Q: What does ML-r²SCAN give for Ba3Ga2Pd4 [I4_1md]?
A: The bandwidth of hyperbolic dispersion is 0.000 eV.